Machine-learning estimates, not calculations

Crystal	Functional	Remark	Result
tetragonal TiAl (101) covered by orthorhombic ScGe2 (021)	surrogate r²SCAN+rVV10	-	work per unit area to separate the interface into two free surfaces 2.85 J m-2
cubic TmAu (110) covered by face-centered cubic Pt (100)	surrogate r²SCAN+rVV10	-	work per unit area to separate the interface into two free surfaces 4.6 J m-2
hexagonal close-packed Lu (0001) covered by hexagonal Nb2AlC (10-10)	surrogate r²SCAN+rVV10	-	work per unit area to separate the interface into two free surfaces 2.64 J m-2
cubic InAs (110) covered by A15 Cr3Si (110)	surrogate r²SCAN+rVV10	this method failed a lab check: work of separation	work per unit area to separate the interface into two free surfaces 3.48 J m-2
cubic FeCo (110) covered by monoclinic Pt5Se4 (001)	surrogate r²SCAN+rVV10	-	work per unit area to separate the interface into two free surfaces 2.41 J m-2
P63/mmc Ti2AlC(0001) on Fm-3m LaSe(100)	surrogate r²SCAN+rVV10	-	work per unit area to separate the interface into two free surfaces 2.01 J m-2
orthorhombic GeSe (100) covered by tetragonal XeF2 (101)	surrogate r²SCAN+rVV10	-	work per unit area to separate the interface into two free surfaces 0.26 J m-2
Fd-3m LaNi2(100) on P63mc CdSe(11-20)	surrogate r²SCAN+rVV10	this method failed a lab check: work of separation	work per unit area to separate the interface into two free surfaces 2.11 J m-2
tetragonal Ti3Ge (110) covered by orthorhombic Ni2Si (100)	surrogate r²SCAN+rVV10	-	work per unit area to separate the interface into two free surfaces 4.03 J m-2
Rh (001) coating on TiB (101) (FeB structure)	surrogate r²SCAN+rVV10	this method has passed no lab check, and failed one on pairs that react	reversible work per unit area to separate the interface into two free surfaces 5.33 J m-2
tetragonal TiAlN2 (001) [rock salt (100)] covered by cubic LaB6 (111)	surrogate r²SCAN+rVV10	-	work per unit area to separate the interface into two free surfaces 1.61 J m-2
half-Heusler TmNiSb (100) covered by tetragonal WB (001)	surrogate r²SCAN+rVV10	this method failed a lab check: work of separation	work per unit area to separate the interface into two free surfaces 2.76 J m-2
P-3m1 Ag2F(01-11) on Fm-3m Ag(100)	surrogate r²SCAN+rVV10	-	work per unit area to separate the interface into two free surfaces 1.73 J m-2
tetragonal Nb5Se4 (100) covered by antifluorite Rh2P (110)	surrogate r²SCAN+rVV10	-	work per unit area to separate the interface into two free surfaces 1.2 J m-2
orthorhombic Pb3O4 (110) covered by full-Heusler Co2FeAl (111)	surrogate r²SCAN+rVV10	this method failed a lab check: work of separation	work per unit area to separate the interface into two free surfaces 2.18 J m-2
orthorhombic Pd3B (001) covered by tetragonal NbTe4 (110)	surrogate r²SCAN+rVV10	-	work per unit area to separate the interface into two free surfaces 1.45 J m-2